A fitted model's guesses for known or invented materials (not first-principles results):

Calculations on Pm-3m CsPbBr3(110) on Fd-3m Ge(110) with ML-r2SCAN+rVV10 with HSE06 band edges yield a valence offset (film less substrate) of -0.8 eV. With ML-r2SCAN+rVV10 with HSE06 band edges, we obtain for a barium orthotitanate (001) [P21/c]/sodium chloride (100) [Fm-3m] heterostructure a valence offset (film less substrate) of 1.1 eV.